Surrogate-model predictions for real and hypothetical materials (not calculations):

We ran ML-r2SCAN+U on LuNb2O6 [Cm] and found that its Θ_D from the first moment of the phonon DOS is 674 K.
When AgCrGeTe3 [P21/m] is calculated with ML-hybrid DFT (HSE06), the estimated electronic band gap E_g with SOC included is 0.43 eV.
When neodymium cobaltite [Pnma] is calculated with ML-DFT (r2SCAN), the Fröhlich polaron coupling constant for holes is 2.68.
When lithium lanthanum tungstate [P-42m] (300 K) is calculated with ML-DFT (r2SCAN), the constant-volume heat capacity is 2.23 MJ/(m³ K).
When Mn11Co3Au6 [P4mm] is calculated with ML-DFT (r2SCAN), the transverse acoustic velocity is 2.20 km s⁻¹.
We ran ML-r2SCAN+SOC on Rb2Mg3I8 [C2/m] and found that its magnitude of the conduction-band spin splitting is 0.0 meV.
We ran ML-DFT (r2SCAN) on TiZr2Ir4Bi2Sb2 [I-42m] and found that its bulk modulus of elasticity is 146 GPa.
We ran ML-DFT (r2SCAN) on a neutral oxygen vacancy (V_O) in orthorhombic perovskite SrTcO3 [Pnma] and found that its total magnetic moment change ΔM upon vacancy formation is 0.003 Bohr magnetons.
When NiAl4Bi2O10 [P21/c] is calculated with ML-r2SCAN+U, the largest phonon frequency in the Brillouin zone is 892 cm⁻¹.
When AgHg [P4/nmm] is calculated with ML-DFT (r2SCAN), the imaginary part of the dielectric constant due to interband transitions at 1.25 eV is 14.3.
We ran ML-DFT (r2SCAN) on Tb3Sc6Si11Ni7 [P-62m] and found that its square root of the mean-square Fermi velocity is 3.18 ×10⁵ m/s.
When K2NiAs2PtS8 [P21] is calculated with ML-r2SCAN+rVV10, the bulk modulus of elasticity is 20 GPa.
When CaY3AlRh3 [P4/nmm] is calculated with ML-r2SCAN+rVV10, the volume-specific absorption cross-section σ_abs/V of a small sphere in H₂O (700–1350 nm) is 6.21 μm²/μm³.
We ran ML-DFT (r2SCAN) on TiGaCo10Si [P3] and found that its D(E_F) is 0.76 per eV per atom.
When RbAg2SrF8 [P2/m] is calculated with ML-DFT (r2SCAN), the cohesive energy per atom is 3.54 eV atom⁻¹.
When Te2SeO7 [Pmn21] is calculated with ML-r2SCAN+rVV10 and r2SCAN, the absolute value of the hydrostatic piezoelectric charge coefficient is 16.62 pC/N.